Approximate values from a learned model (not calculations).

## HfMgCa2Se5 in No. 36
ML-r2SCAN+rVV10 results
shear modulus: 24.6 GPa

## VRuSi in No. 189
ML-r2SCAN results
formation energy: -0.60 eV per atom

## amorphous SiO2–HfO2 dielectric stack incorporating a layer of La–Yb–O with cation fractions of 50% La and 50% Yb
ML-r2SCAN results
remark: a learned potential made the glass; this method failed a lab check; the HfO2 is largely crystalline
ΔVt: -0.468 V

## InAlAs (6.25% In)/Al0.125Ga0.875As0.0625Sb0.9375 heterojunction on a (001) InP substrate
ML-HSE06 + SOC results
remark: this method failed a lab check
ΔE_v (In0.0625Al0.9375As relative to Al0.125Ga0.875As0.0625Sb0.9375): -1.16 eV

## AuIn2 on GaAs(100)
ML-r2SCAN with HSE06 band edges results
remark: this method failed a lab check
electron barrier height: 0.81 eV

## hexagonal Na3P(0001) with a C49 ZrSi2(001) overlayer
ML-r2SCAN+rVV10 with HSE06 band edges results
remark: this method failed a lab check
electron barrier height: 0.23 eV

## Ba2Pb(AsO4)2 in R-3m, interstitial O
ML-r2SCAN with HSE06 band edges results
remark: further charges may be stable
trap level E_t − E_v (0/+): 1.20 eV

## InP in F-43m, Be on In's site
ML-HSE06 results
remark: further charges may be stable
trap level E_t − E_v (-/0): 0.03 eV